Estimates, from a fitted model

Columns: ML-estimated elastic stiffness constant C12 [gigapascals]; ML-estimated thermal conductivity λ [W/m·K]
Fe0.39Pt0.61 140, 49.9
BaZr (Pm-3m) 15, 9.3
Mn0.99Ge0.01 62, 5.6
AsN (P63/mmc) 31, 19.4
CoBr3 (R-3c) 11, 1.30
P2.92Si0.0802Sn3.9278 31, 14.7
BrEuS 20, 1.71
Pd0.97Pt0.03Se2 33, 11.0
N0.03Ti0.97 (P63/mmc) 90, 17.4
Kr0.96Dy0.04 3.2, 2.63
HfNi2B2C 190, 20.4
Ti0.21V0.79 120, 15.0
YCO3 75, 3.82
V5N3 140, 24.1
SrVMo 25, 8.5
LuNO4 (I41/amd) 40, 4.38
Co0.56Ir0.44 190, 60
Zr0.4Ce0.6C0.94 69, 9.5
OsRe2 260, 54
CePtIn5 38, 31.5
Dy2Mo2Zr7 64, 7.5
Mo3Sb6.43Te0.57 74, 3.86
CdMo3 (Pm-3n) 110, 23.3
MoNbGa 140, 15.1
Cl20Cs8Pt3 8, 0.63
GaMg6P5 44, 3.40
Cd2Sn 37, 37.8
Ca4Si23 (Pm-3n) 52, 12.9
KV7O18 76, 2.36
SnAg 62, 55
Mn0.59Zn3.41 56, 23.7
Zr0.81S1.84O0.16 43, 3.38